ML estimates for real and hypothetical materials (not simulated directly).

ML-r2SCAN+rVV10 run on trigonal HfW₂O₈ (hafnium tungstate) in P3̄m1, (101̄0) face finished: surface energy = 0.6 J/m2
ML-r2SCAN run on amorphous Ta58As24La18 oxide (remark: a learned potential made the glass) finished: predicted gap with tail states = 3.7 eV
ML-r2SCAN run on Ca3Cu3Zn in C2/m, (20-1) surface finished: surface energy = 0.6 J/m2
ML-r2SCAN+rVV10 run on Ir (001)/β-gallia-type Ga₂O₃ (100) (remark: this method failed a lab check) finished: work of separation = 1.1 J/m²
ML-r2SCAN run on triclinic BiNbO₄ (bismuth niobate) in P1̄, at 300 K finished: isotopically pure lattice thermal conductivity = 1.8 W/(m K)
ML-r2SCAN run on largely disordered Cu3Mo on amorphous Al2O3 (remark: a learned potential made the glass) finished: unrelaxed work of separation = 1.6 J/m²
ML-r2SCAN+rVV10 with HSE06 band edges run on R3̄m KNdS₂ (101̄4)/Pm3̄m KHgF₃ (100) interface (remark: 4f levels left out) finished: valence offset (film less substrate) = 1.2 eV
ML-r2SCAN run on Y2C on AlGaN2(0001) finished: interface energy = -1.0 J/m²
ML-r2SCAN run on orthorhombic YPt₃Si in Pmm2 finished: formation energy = -1.1 eV/atom
ML-r2SCAN+rVV10 with HSE06 band edges run on monolayer PdS2 on ZrTe2 (remark: this method failed a lab check) finished: electron barrier = 1.0 eV
ML-optB88-vdW run on V2CrPtAs2 in P21/m finished: predicted band gap = 0.0 eV
ML-r2SCAN run on orthorhombic FrSrScF₆ in Imma finished: mean electron effective mass = 1.8 m_e
ML-HSE06 run on orthorhombic In₂TiO₅ (indium titanate) in Pnma finished: electronic permittivity = 4.6
ML-r2SCAN run on rhombohedral CoPt₇C₁₆ in R3̄ finished: predicted band gap = 0.0 eV
ML-r2SCAN run on Mg2Pb3O8 in C2/m finished: electronic permittivity = 4.5
ML-r2SCAN+rVV10 run on monoclinic Rb₂O₃Sc₆(110) surface in C2/m finished: surface energy = 0.5 J/m2
an ML model of a dielectric-dependent hybrid + spin-orbit coupling run on PbSnO₃/K₀.₅Na₀.₅TaO₃, pseudomorphic on PbTiO₃(001) (remark: this method failed a lab check) finished: electron barrier from the first layer into the second = 0.1 eV
ML-DD-RSH-CAM run on Sr2Al2O5 in Ima2, F on O's site (remark: further charges may be stable) finished: transition level above valence band (+1/0) = 5.7 eV
ML-r2SCAN run on tetragonal NaSr₃Sc₂InAs₂O₅ in I4̄m2 finished: shear modulus = 51 GPa
ML-r2SCAN run on Yb₃Si₅/CdZnTe₂ (001) stack finished: interface energy = 0.1 J/m²
ML-r2SCAN+rVV10 run on amorphous Ba68Si32 oxynitride with 28% N (remark: a learned potential made the glass) finished: formation energy = -2.5 eV/atom
ML-HSE06 run on CdSb2 in C2/c, C on Sb's site (remark: further charges may be stable) finished: transition level above valence band (0/-1) = 0.0 eV
ML-r2SCAN+rVV10 run on triclinic Hg₁₁H₁₇NO₉Ca in P1 finished: shear modulus = 7 GPa
ML-DD-RSH-CAM run on triclinic Ca₂ZrTiSi₂O₁₀ in P1̄, substitutional F on the O site (F_O) (remark: further charges may be stable) finished: transition level above valence band (+1/0) = 4.8 eV